# Predictions of a model fitted to DFT for real and hypothetical materials (not calculations)

Calculations on PbZrO3/BaTiO3 on KTa0.25Nb0.75O3(001) with an ML model of a dielectric-dependent hybrid+SOC (remark: this method failed a lab check) yield a ΔEc (BaTiO₃ relative to PbZrO₃) of -0.51 eV.
With ML-r2SCAN meta-GGA, we obtain for the (101̄1) Mg₂SrN₂ surface (R3̄m) a VBM depth below vacuum of 2.64 eV.
Calculations on Y₁₂MgCo₅ (Immm) with ML-r2SCAN meta-GGA yield a ΔEf of -0.07 eV atom⁻¹.
Calculations on the Sb(011̄2)/WSi₂N₄ monolayer contact with ML-r2SCAN+rVV10 with HSE06 band edges (remark: this method failed a lab check) yield an electron injection barrier of 1.11 eV.
Calculations on Zr2Ni2Ir (P4/mbm) with ML-r2SCAN meta-GGA yield an unscreened plasma frequency of 3.95 eV.
With ML-r2SCAN+rVV10, we obtain for P63mc ZnO(11-20) on P42/mmc PtS(101), fit 2 (remark: this method failed a lab check) an interfacial work of separation of 1.03 J m-2.
With ML-r2SCAN+rVV10, we obtain for amorphous tantalum hafnium niobium oxide (Ta₀.₆₄Hf₀.₂₅Nb₀.₁₁O₂.₃₇₅) (remark: a learned potential made the glass) an elastic modulus of 98 GPa.
With ML-r2SCAN+rVV10, we obtain for the (110) Y₂BeGe₃ surface (Fmmm) a workfunction of 4.06 eV.
With ML-r2SCAN+rVV10 with HSE06 band edges, we obtain for tellurium on the cadmium site in MgCdZn₂O₄ (I4̄2m) (remark: further charges may be stable) a charge-state transition level (0/-1) referenced to the VBM of 2.87 eV.
Calculations on the amorphous HfO₂–crystalline MoTiN₂ interface with ML-r2SCAN meta-GGA (remark: a learned potential made the glass) yield a work of separation with slabs frozen at the interface geometry of 1.99 J m-2.
With ML-r2SCAN+rVV10, we obtain for amorphous Ti-doped GeO₂ (21 cation % Ti) (remark: a learned potential made the glass) a density of 3.62 g cm⁻³.
With ML-r2SCAN meta-GGA, we obtain for KNa₃MoO₅ (C2/m) (300 K) a phonon thermal conductivity of the isotopically pure crystal of 1.80 W/mK.
With ML-r2SCAN meta-GGA, we obtain for the (121) Mg₁₆Cr₇Re₂W₂N₂₇ surface (Pm) a workfunction of 3.62 eV.
With an ML model of the study of adsorption in HSE06 (starting from r2SCAN's structures), we obtain for the (100) BaCaAg₁₀ surface (Pmmm) a CO adsorption energy (HSE06) of -0.54 eV.
Calculations on Si on Al's site in BaGaAlTe4 (P4/nbm) with ML-HSE06 hybrid DFT (remark: further charges may be stable) yield a charge-state transition level (+1/0) referenced to the VBM of 1.60 eV.
With ML-r2SCAN+rVV10, we obtain for amorphous aluminum silicon hafnium yttrium oxide (Al₀.₇₁Si₀.₁₆Hf₀.₀₇Y₀.₀₆O₁.₆₁₅) (remark: a learned potential made the glass) an elastic modulus of 136 GPa.